Estimated by a model fitted to DFT

estimated r2SCAN+rVV10 run on gadolinium niobate (010) on hexagonal cadmium selenide (11-20) finished: interface separation energy = 0.54 J m-2
estimated r2SCAN+rVV10 run on magnesium (10-11) on trigonal germanium dioxide (10-10) (remark: this method failed a lab check: work of separation) finished: interface separation energy = 3.18 J m-2
estimated r2SCAN+rVV10 run on I41/amd MoB(001) on P42/mnm MgSb2O6(100) (remark: this method failed a lab check: work of separation) finished: interface separation energy = 2.14 J m-2
estimated r2SCAN+rVV10 run on aluminum (111) on trinickel boride (010) finished: interface separation energy = 4.61 J m-2
estimated r2SCAN+rVV10 run on Pm-3m FeNi3(100) on Fm-3m Co2MnGe(111) finished: interface separation energy = 4.96 J m-2
estimated r2SCAN+rVV10 run on palladium (110) on iron(II,III) oxide (110) finished: interface separation energy = 2.38 J m-2
estimated r2SCAN+rVV10 run on P3121 Se(10-10) on Cmc21 Cs2S3(110) finished: interface separation energy = 0.25 J m-2
estimated r2SCAN+rVV10 run on P4/nmm SrHBr(001) on F-43m ZnS(100) finished: interface separation energy = 0.22 J m-2
estimated r2SCAN+rVV10 run on niobium phosphide (001) on cesium bromide (100) (remark: this method failed a lab check: work of separation) finished: interface separation energy = 0.72 J m-2
estimated r2SCAN+rVV10 run on palladium diarsenide (110) on tetragonal germanium dioxide (110) (remark: this method failed a lab check: work of separation) finished: interface separation energy = 0.9 J m-2
estimated r2SCAN+rVV10 run on Fm-3m NdSb(100) on R-3m RbLaS2(10-14) (remark: this method failed a lab check: work of separation) finished: interface separation energy = 0.92 J m-2
estimated r2SCAN+rVV10 run on V3Ge (111) on thallium (10-10) finished: interface separation energy = 2.11 J m-2
estimated r2SCAN+rVV10 run on vanadium pentoxide (001) covered by magnesium (0001) (remark: this method failed a lab check: a work of adhesion's change between two substrates) finished: work of interfacial separation per unit area = 2.73 J m-2
estimated r2SCAN+rVV10 run on niobium carbide (100) on rubidium chloride (110) (remark: this method failed a lab check: work of separation) finished: interface separation energy = 0.41 J m-2
estimated r2SCAN+rVV10 run on P63/mmc Ti(0001) on Pm-3m YAg(110) finished: interface separation energy = 2.89 J m-2
estimated r2SCAN+rVV10 run on iridium oxide (100) covered by platinum (111) (remark: this method has passed no lab check, and failed one on pairs that react) finished: work of interfacial separation per unit area = 2.5 J m-2
estimated r2SCAN+rVV10 run on body-centered cubic tungsten (111) on ThIr5 (10-10) finished: interface separation energy = 5.32 J m-2
estimated r2SCAN+rVV10 run on Fm-3m Rh(110) on Pbcn Mo2C(101) finished: interface separation energy = 5.05 J m-2
estimated r2SCAN+rVV10 run on I4/mmm VNi3(112) on Pnma NiSi(011) finished: interface separation energy = 4.03 J m-2
estimated r2SCAN+rVV10 run on P42/mnm MgF2(100) on P42/nmc ZrO2(101) finished: interface separation energy = 1.14 J m-2
estimated r2SCAN+rVV10 run on VNi3 (001) on zirconium germanate (001) (remark: this method failed a lab check: work of separation) finished: interface separation energy = 2.78 J m-2
estimated r2SCAN+rVV10 run on indium monotelluride (110) on niobium diselenide (0001) finished: interface separation energy = 0.51 J m-2
estimated r2SCAN+rVV10 run on NaInSe2 (11-20) on titanium nickel tin (110) finished: interface separation energy = 2.21 J m-2
estimated r2SCAN+rVV10 run on P-3m1 Ta2C(10-10) on P63/mmc Re(0001) finished: interface separation energy = 5.95 J m-2